# ML estimates for real and hypothetical materials

[ML-DFT-r2SCAN] rhombohedral Gd3GaO6 in R-3: effective mass of holes = 4.5 m_e
[ML-DFT-r2SCAN] orthorhombic NaAgZnF4 in Imma: effective mass of holes = 7.4 m_e
[ML-r²SCAN+rVV10] monoclinic C6H4Br2 in P2_1/c: effective mass of holes = 4.1 m_e
[ML-r²SCAN+U] cubic K2ZnNiF6 in Fm-3m: effective mass of holes = 1.98 m_e
[ML-r²SCAN+rVV10] triclinic GeSb2Se7 in P1: effective mass of holes = 1.39 m_e
[ML-HSE06 with spin-orbit coupling where it matters, averaged at 300 K] tetragonal Hg2Cd3SeS4 in I-4m2: HSE06 mean hole effective mass mh* = 0.81 m_e
[ML-r²SCAN+U] Mn4InF11 in Cc: effective mass of holes = 15.5 m_e
[ML-r²SCAN+rVV10] triclinic C8HRbN4O2 in P-1: effective mass of holes = 5.2 m_e
[ML-DFT-r2SCAN] orthorhombic SrCaFeP2 in Imm2: effective mass of holes = 1.59 m_e
[ML-DFT-r2SCAN] monoclinic In2Ge3S6 in C2/m: effective mass of holes = 0.52 m_e
[ML-DFT-r2SCAN] tetragonal ZnNbF6 in P4_2/m: effective mass of holes = 23.1 m_e
[ML-DFT-r2SCAN] tetragonal Cu4ZrSe4 in I-42m: effective mass of holes = 1.57 m_e